ML-DFT (r2SCAN) gives Ga$_{3}$MoPd$_{2}$Rh$_{3}$Au$_{3}$ [No. 4] a modulus of rigidity (G) of 49 GPa.
ML-r2SCAN+U predicts that CaVSiO5 [C2/c] has a modulus of rigidity (G) of 72 GPa.
ML-DFT (r2SCAN) gives TbDySb$_{2}$Rh$_{2}$O$_{12}$ [No. 13] a modulus of rigidity (G) of 74 GPa.
ML-DFT (r2SCAN) predicts that Li$_{7}$Be$_{4}$Rh$_{4}$As$_{8}$ [No. 25] has a modulus of rigidity (G) of 51 GPa.
ML-DFT (r2SCAN) predicts that Ni$_{4}$Ge$_{3}$HPd$_{6}$Au$_{15}$ [No. 160] has a modulus of rigidity (G) of 28.9 GPa.
ML-DFT (r2SCAN) gives BaTiTaPd2 [I-4m2] a modulus of rigidity (G) of 26.1 GPa.
ML-DFT (r2SCAN) gives BaSrZnO$_{3}$ [No. 71] a modulus of rigidity (G) of 45.5 GPa.
ML-DFT (r2SCAN) predicts that AuNbSe$_{3}$ [No. 63] has a modulus of rigidity (G) of 35.4 GPa.
ML-DFT (r2SCAN) predicts that Li$_{5}$Te$_{2}$Br [No. 44] has a modulus of rigidity (G) of 11.7 GPa.
ML-DFT (r2SCAN) gives Tb$_{3}$MnFe$_{5}$P$_{15}$ [No. 166] a modulus of rigidity (G) of 112 GPa.
ML-DFT (r2SCAN) gives SiB$_{4}$As$_{3}$ [No. 215] a modulus of rigidity (G) of 103 GPa.
ML-DFT (r2SCAN) gives Pb$_{4}$Al$_{4}$SnS$_{12}$ [No. 7] a modulus of rigidity (G) of 17.5 GPa.